Surrogate-model predictions

| crystal | symmetry | system | method | result |
|---|---|---|---|---|
| wurtzite BeO | P6_3mc, hexagonal | Co–Y complex (Co_i–Y_Be) | ML-predicted hybrid DFT (HSE06) | binding energy (positive if they attract) (Fermi level at the valence band's top) -1.79 eV |
| GaN | - | Sc–Ca complex (Sc_Ga–Ca_Ga) | surrogate hybrid DFT (HSE06) | binding energy (positive if they attract) (Ca_Ga(0) + Sc_Ga(0) → Ca_Ga–Sc_Ga(0)) 0.03 eV |
| c-In2O3 | - | Na–Li complex (Na_i–Li_In) | ML-estimated hybrid DFT (HSE06) | binding energy (positive if they attract) (Li_In(0) + Na_i(+1) → Li_In–Na_i(+1)) 0.67 eV |
| rutile TiO2 | P4_2/mnm, tetragonal | F–Mg complex (F_i–Mg_Ti) | estimated hybrid DFT (HSE06) | binding energy (positive if they attract) (Mg_Ti(-2) + F_i(+1) → Mg_Ti–F_i(-1)) 0.64 eV |
| MgO | - | Zn–F complex (Zn_Mg–F_O) | surrogate hybrid DFT (HSE06) | binding energy (positive if they attract) (F_O(+1) + Zn_Mg(-1) + e⁻ → F_O–Zn_Mg(-1)) 1.11 eV |
| monoclinic HfO2 | P2_1/c, monoclinic | Li–Ta complex (Li_i–Ta_Hf) | ML-estimated hybrid DFT (HSE06) | binding energy (positive if they attract) (Ta_Hf(0) + Li_i(+1) → Ta_Hf–Li_i(+1)) 0.18 eV |
| wurtzite AlN | P63mc | C on N's site next to Lu on Al's site | ML-estimated hybrid DFT (HSE06) | binding energy (positive if they attract) (between neutral defects) 0.5 eV |
| monoclinic ZrO2 | P2_1/c, monoclinic | Si–Na complex (Si_Zr–Na_Zr) | ML-estimated hybrid DFT (HSE06) | binding energy (positive if they attract) (Na_Zr(-1) + Si_Zr(0) → Na_Zr–Si_Zr(-1)) 1.29 eV |